Surrogate-model predictions for real and hypothetical materials (not first-principles results).

ML-r2SCAN+rVV10 run on amorphous Si56La44 oxide (remark: a learned potential made the glass) finished: elastic modulus (E) = 75 GPa
ML-r2SCAN+rVV10 run on melt-quenched amorphous Sn₀.₅₁Ga₀.₂₅Hf₀.₁₃In₀.₁₁O₁.₈₂ (remark: a learned potential made the glass) finished: elastic modulus (E) = 130 GPa
ML-r²SCAN run on melt-quenched amorphous Al₀.₃₇Co₀.₂₉Cr₀.₁₉O₀.₁₅ (remark: a learned potential made the glass; the modulus is about 15% above a fully relaxed glass's) finished: elastic modulus (E) = 138 GPa
ML-r2SCAN+rVV10 run on a-Zn₀.₇₂Sb₀.₀₆P₀.₂₂ (remark: a learned potential made the glass) finished: elastic modulus (E) = 67 GPa